Rough figures, taken from calculations and perturbed at random

| Formula | Space group | System | Method | Remark | Result |
|---|---|---|---|---|---|
| hexagonal GaN | - | nearest-neighbour configuration of the Al-on-Ga substitution and a vacancy left by a missing Ga atom | approximate HSE06 | - | binding energy associated with Al_Ga(0) + v_Ga(-3) → Al_Ga–v_Ga(-3) 0 eV |
| HfO2 | Pca21 | Sc on Hf's site next to Si on Hf's site | approximate HSE06 | - | location of ε(0/-1) above the valence band edge 0.55 eV |
| zinc-blende CdTe | - | nearest-neighbour configuration of the I-on-Te substitution and a vacancy left by a missing Cd atom | approximate HSE06 | - | binding energy (positive if they attract) (I_Te(+1) + v_Cd(0) → I_Te–v_Cd(+1)) 0.29 eV |
| silicon | - | +1 state of interstitially diffusing W, unpaired electrons: 1 | approximate HSE06 | If the spin changes on the way, to 3 unpaired electrons, the barrier in r2SCAN could be as low as 2.05 eV; If the spin changes on the way, to 3 unpaired electrons, the barrier in HSE06 could be as low as 1.92 eV | activation energy for migration (in all three dimensions) 1.96 eV |
| θ-Al2O3 | - | N on O's site next to a vacancy of Al | approximate HSE06 | N_O–v_Al can rearrange into a lower defect | neutral complex dissociation energy 3.68 eV |
| zinc-blende ZnS | - | vacancy of S next to interstitial H | approximate HSE06 | - | binding energy (positive if they attract) (v_S(0) + H_i(+1) → v_S–H_i(+1)) 2.09 eV |
| β-Ga2O3 | - | substitutional Si on the Ga site next to N on the O sublattice | approximate HSE06 | N_O–Si_Ga(+5) is lower with its parts further apart; N_O–Si_Ga(+5) has rearranged away from the named sites; the host may rearrange around N_O–Si_Ga(+5); N_O–Si_Ga(+5) may not be converged | E(+5/+2) − E_VBM 0.71 eV |
| rutile TiO2 | P42/mnm | Nb substituting for Ti directly beside an interstitial H atom | approximate HSE06 | sensitive to the host's soft mode | binding energy, neutral complex from neutral partners 0.08 eV |